MnPt(001)/Ba2ZrO4(001) contact by ML-r2SCAN+rVV10 with HSE06 band edges (remark: this method failed a lab check) => n-type Schottky barrier 0.79 eV
Fe(110)/ZrSe2(0001) contact by ML-r2SCAN+rVV10 with HSE06 band edges (remark: this method failed a lab check) => n-type Schottky barrier 0.15 eV
tetragonal MoO2(101)/cubic BN(111)B contact, coincidence cell 3 by ML-r2SCAN+rVV10 with HSE06 band edges (remark: this method failed a lab check) => n-type Schottky barrier 4.09 eV
Ni(110)/GeAsSe(001) contact, coincidence cell 2 by ML-r2SCAN+rVV10 with HSE06 band edges (remark: this method failed a lab check) => n-type Schottky barrier 1.23 eV
Cmcm ScSi(001) on P63/mmc Zr2N2S(0001) by ML-r2SCAN+rVV10 with HSE06 band edges (remark: this method failed a lab check) => n-type Schottky barrier -0.17 eV
Cmcm TiSi2(021) on R-3m RbLuO2(0001) by ML-r2SCAN+rVV10 with HSE06 band edges (remark: this method failed a lab check) => n-type Schottky barrier 4.35 eV
Co2Si(100)/MgS(100) contact by ML-r2SCAN+rVV10 with HSE06 band edges (remark: this method failed a lab check) => n-type Schottky barrier 1.35 eV
Nb5Si3(110)/SiO2(001) [I-42d] contact by ML-r2SCAN+rVV10 with HSE06 band edges (remark: this method failed a lab check) => n-type Schottky barrier 2.90 eV